Estimated by a model fitted to DFT

We ran estimated r2SCAN+rVV10 on a D022 NbGa3(101)/hexagonal Mg(0001) junction and found that its work of separation (WoS) is 1.92 J m-2.
We ran estimated r2SCAN+rVV10 on R-3c Zr3O(11-23) on I4/mmm In(101) and found that its work of separation (WoS) is 2.65 J m-2.
When a cubic YZn(100)/rhombohedral NaScO2(0001) junction is calculated with estimated r2SCAN+rVV10 (remark: this method failed a lab check: work of separation), the work of separation (WoS) is 0.61 J m-2.
When Im-3m Ta(110) on P21/m ZrTe3(001) is calculated with estimated r2SCAN+rVV10, the work of separation (WoS) is 2.11 J m-2.
We ran estimated r2SCAN+rVV10 on a cubic PdCu3(100)/tetragonal Pb2ZrTiO6(110) [perovskite (100)] junction (remark: this method failed a lab check: work of separation) and found that its work of separation (WoS) is 1.49 J m-2.
When KCl(001) covered by Rh(111) is calculated with estimated r2SCAN+rVV10 (remark: this method failed a lab check: a work of adhesion's change between two substrates), the interfacial cleavage energy is 0.54 J m-2.
We ran estimated r2SCAN+rVV10 on Al-terminated Ti2AlC(0001) covered by Ce(111) (remark: this method has passed no lab check, and failed one on pairs that react) and found that its interfacial cleavage energy is 2.52 J m-2.
We ran estimated r2SCAN+rVV10 on a cubic Ir(111)/rhombohedral RbHoSe2(10-14) junction (remark: this method failed a lab check: work of separation) and found that its work of separation (WoS) is 1.43 J m-2.
When a tetragonal TiAl(001)/tetragonal Si3Ge(210) [diamond structure (310)] junction is calculated with estimated r2SCAN+rVV10 (remark: this method failed a lab check: work of separation), the work of separation (WoS) is 3.81 J m-2.
When C2/m CuAl(001) on Im-3m K(100) is calculated with estimated r2SCAN+rVV10, the work of separation (WoS) is 1.28 J m-2.
When MgF2(100) covered by Nb(110) is calculated with estimated r2SCAN+rVV10 (remark: this method failed a lab check: a work of adhesion's change between two substrates), the interfacial cleavage energy is 0.65 J m-2.
We ran estimated r2SCAN+rVV10 on a tetragonal HfH2(112)/trigonal Ta2C(0001) junction and found that its work of separation (WoS) is 2.91 J m-2.
When P-421m BaS3(100) on Pnma SrCaGe(001) is calculated with estimated r2SCAN+rVV10, the work of separation (WoS) is 1.94 J m-2.
When Fm-3m TaN(100) on Cmcm ScGe2(010) is calculated with estimated r2SCAN+rVV10, the work of separation (WoS) is 2.67 J m-2.
When a hexagonal Ho(0001)/hexagonal Sc2O2S(0001) junction is calculated with estimated r2SCAN+rVV10 (remark: this method failed a lab check: work of separation), the work of separation (WoS) is 2.14 J m-2.
We ran estimated r2SCAN+rVV10 on a hexagonal La(0001)/cubic Li2Se(111) junction (remark: this method failed a lab check: work of separation) and found that its work of separation (WoS) is 0.64 J m-2.
We ran estimated r2SCAN+rVV10 on P63/mcm Y5Si3(0001) on P63/mmc Zr3Al3C5(0001) and found that its work of separation (WoS) is 2.28 J m-2.
We ran estimated r2SCAN+rVV10 on I4/mmm VNi3(001) on P21/m Ir4Si5(001) and found that its work of separation (WoS) is 4.5 J m-2.
We ran estimated r2SCAN+rVV10 on a cubic TaC(100)/B27-TiB(210) junction and found that its work of separation (WoS) is 3.86 J m-2.
When a fcc Au(111)/zinc-blende AlSb(100) junction is calculated with estimated r2SCAN+rVV10 (remark: this method failed a lab check: work of separation), the work of separation (WoS) is 1.71 J m-2.
We ran estimated r2SCAN+rVV10 on Im-3m Ta(110) on Fd-3m ZnAl2O4(110) (remark: this method failed a lab check: work of separation) and found that its work of separation (WoS) is 2.3 J m-2.
We ran estimated r2SCAN+rVV10 on I4/mmm TiGa3(101) on Pnma PbBr2(101) (remark: this method failed a lab check: work of separation) and found that its work of separation (WoS) is 0.75 J m-2.
We ran estimated r2SCAN+rVV10 on a trigonal SiTe2(10-10)/tetragonal TiGa3(112) junction and found that its work of separation (WoS) is 1.1 J m-2.
When P4/nmm InBi(001) on P4/nmm TaMoN(001) is calculated with estimated r2SCAN+rVV10, the work of separation (WoS) is 0.91 J m-2.